Machine-learning estimates, not calculations

crystal; method; remark; work of separation [J/m²]
ZnSe (110) (F-43m)/Rb2O (110) (Fm-3m) interface; estimated r2SCAN+rVV10; -; 0.42
Ni2In3 (01-11) (P-3m1)/SiC (100) (F-43m) interface; estimated r2SCAN+rVV10; this method failed a lab check: work of separation; 3.41
Nb2GaC (0001) (P6_3/mmc)/B13C2 (01-12) (R-3m) interface; estimated r2SCAN+rVV10; -; 4.83
LuPd (111) (Pm-3m)/ScPt3 (100) (Pm-3m) interface; estimated r2SCAN+rVV10; -; 4.22